Machine-learning estimates for possibly hypothetical materials

[ML-HSE06] a-Ge11Si5Te84 (remark: a learned potential made the glass): predicted bandgap without tail states = 1.27 eV
[ML-r2SCAN+rVV10] RbCa3O (100) (Pm-3m, #221): surface formation energy = 0.37 J/m²
[ML-r2SCAN+rVV10] TiSrBaS4 (P21/m, #11), at 300 K: lattice contribution to thermal conductivity in the isotopically pure limit = 0.72 W m⁻¹ K⁻¹
[ML-r2SCAN with HSE06 band edges] CoSn2 deposited on AlGaAs2(001) (remark: this method failed a lab check): φBn = 1.00 eV
[ML-r2SCAN+U and HSE06] TiSc2O5 (P1, #1): clamped-ion dielectric permittivity ε(∞) = 4.19
[ML-r2SCAN+rVV10] Sc3SnBi2F5 (P-1): plasma frequency ωp = 3.30 eV
[ML-r2SCAN+rVV10 with HSE06 band edges] Al3Sc(111)/ZrO2(001) (tetragonal zirconia structure) interface: φBn = 0.97 eV
[ML-r2SCAN+rVV10] InLa4KTe4 (P2/m, #10), neutral K vacancy, K-rich: E_form = 1.59 eV